The numbers that follow are not calculations or measurements: all are machine-learned estimates of what the specified method would give. Some random noise has been added.

If you need the relaxed work of adhesion for the Sn(100)-on-4H-type SiC(11-20) interface carrying F at an areal density of 8.4 nm^-2 (remark: not checked against measurements), ML-predicted r2SCAN gives 1.52 J/m2.
In the case of the Bi(0001)/NbO(110) (niobium monoxide structure) boundary decorated with 1.3e15 Cl atoms per square centimetre (remark: not checked against measurements), the relaxed work of adhesion from ML-predicted r2SCAN is 0.8 J/m².
If you need the relaxed separation work (lower of the values for leaving the impurity on the film or on the substrate) for an interface holding Cl at a coverage of 0.62 ML between Li(110) and Ta2C(0001) (anti-CdI2 structure) (remark: this method has passed no lab check, and failed one on pairs that react), ML-predicted r2SCAN+rVV10 gives 1.01 J/m2.
Note that the ML-predicted r2SCAN+rVV10 relaxed work of separation (cost per unit area of detaching the film, with the impurity on the more favourable face) for SrO(001) (rock salt structure) coated with Ag(111), with 1 ML of O at the boundary (remark: this method failed a lab check: a work of adhesion's change between two substrates) is 1.4 J/m2.
Here the work of separation after relaxation for the Pt(111)/fluorite-type CeO2(111) interface with S at a coverage of 1/2 ML (remark: not checked against measurements) is given by ML-predicted r2SCAN as 0.2 J/m2.
Going by ML-predicted r2SCAN, the relaxed work of separation (cost per unit area of detaching the film, with the impurity on the more favourable face) for Be(0001) on MoB2(10-14) (rhombohedral MoB2 structure) with 12.8 atoms/nm² of S where the two meet (remark: not checked against measurements) should be about 1.33 J/m2.
With the ML-predicted r2SCAN+rVV10 functional, the film-substrate work of separation (including relaxation, with the impurity remaining on the surface where it is more stable) for the CuZn(110)/TaSi2(11-21) (C40 structure) interface after the addition of N impurities at 5.2e14 cm⁻² (remark: this method has passed no lab check, and failed one on pairs that react) works out to about 1.6 J/m².
ML-predicted r2SCAN | an interface holding O at a dose of 4.8e14 cm^-2 between TiN(001) and CrB-type NbB(010) (remark: not checked against measurements) | relaxed work of adhesion | 1.03 J/m²
According to ML-predicted r2SCAN+rVV10, the relaxed work of adhesion for a layer of Zn(0001) on a substrate of Ga2O3(100) (β-gallia structure) with 7.6 C atoms per square nanometre sandwiched between them (remark: this method failed a lab check: a work of adhesion's change between two substrates) equals about 0.5 J/m2.
With ML-predicted r2SCAN, the interfacial work of separation (both surfaces relaxed, impurity retained by the one that binds it more strongly) for the Al3Sc(111)/rhombohedral oxyfluoride-type YOF(0001) boundary decorated with H at 1/2 monolayer coverage (remark: not checked against measurements) is about 0.23 J/m2.
For the Rh(111)/FeSi-type CoSi(001) stack with an amount of Al equivalent to 1/3 ML between the layers (remark: this method has passed no lab check, and failed one on pairs that react), the impurity-modified work of separation expected from ML-predicted r2SCAN+rVV10 is 3.46 J/m².
System: rock salt-type HfC(110) covered first with H at a dose of 1.0e15 cm^-2 and then with Li(110) (remark: not checked against measurements); functional: ML-predicted r2SCAN; relaxed separation work: 2.09 J/m².
